Approximate values from a learned model for materials that may not exist (not first-principles results):

When a-Ti–Cu–B (58 at.% Ti, 32 at.% Cu and 10 at.% B) is calculated with ML-r2SCAN meta-GGA (remark: a learned potential made the glass), the ΔE$_{f}$ is -0.06 eV/atom.
When the (211) facet of GeTi (Pnma, orthorhombic) is calculated with ML-GGA-PBEsol, the WF is 4.17 eV.